Estimated by a model fitted to DFT

Q: What does ML-predicted r2SCAN+rVV10 give for Pm$\bar{3}$m CuAu$_3$(100) deposited on P6$_3$/mmc CuScO$_2$(11$\bar{2}$0) (remark: this method failed a lab check: work of separation)?
A: The work of separation is 1.31 J/m².

Task: estimate the ML-predicted r2SCAN+rVV10 result for P4/nmm HfSiS(001) deposited on P6$_3$/mmc InSe(0001) (remark: this method failed a lab check: work of separation).
Answer: work of separation 0.29 J/m²

Q: What does ML-predicted r2SCAN+rVV10 give for Cmcm ZrSi(010) deposited on P$\bar{4}$m2 Si$_3$Ge(110) [diamond structure (100)] (remark: this method failed a lab check: work of separation)?
A: The work of separation is 2.56 J/m².

Q: What does ML-predicted r2SCAN+rVV10 give for Fm$\bar{3}$m TiC(100) deposited on P4/nmm Ta$_2$Se(001)?
A: The work of separation is 0.53 J/m².